Surrogate-model predictions

monoclinic HfO2, Mo on Hf's site next to Ta on Hf's site; ML-HSE06; fixed-charge binding energy for Mo_Hf(+2) + Ta_Hf(+1) → Mo_Hf–Ta_Hf(+3): -0.33 eV
SiC (space group F-43m), interstitial Sr [+2], 3C; ML-predicted HSE06; long-range migration barrier: 2.29 eV